Rough figures, taken from calculations and perturbed at random

{"formula": "baddeleyite-type HfO2", "case": "Zr_Hf-V_O complex", "xc": "approximate HSE06", "binding energy (positive if they attract) (Zr_Hf(0) + v_O(-1) → Zr_Hf–v_O(-1)) [eV]": 0.26}
{"formula": "α-quartz SiO2", "case": "C_O-H_i pair", "xc": "approximate HSE06", "binding energy of the neutral pair [eV]": 4.42}
{"formula": "monoclinic ZrO2", "case": "substitutional nitrogen on the oxygen sublattice next to niobium at a zirconium site", "xc": "approximate HSE06", "ε(-1/-2) above the valence band maximum [eV]": 4.91}
{"formula": "sapphire (Al2O3)", "case": "Ge on Al's site next to a vacancy of Al", "xc": "approximate HSE06", "remark": "Ge_Al–v_Al can rearrange into a lower defect; v_Al can rearrange into a lower defect", "binding energy (positive if they attract) (Ge_Al(+1) + v_Al(-1) → Ge_Al–v_Al(0)) [eV]": 1.17}
{"formula": "4H-SiC", "case": "complex of Mg on the Si site and interstitial O", "xc": "approximate HSE06", "binding energy, neutral complex from neutral partners [eV]": 2.15}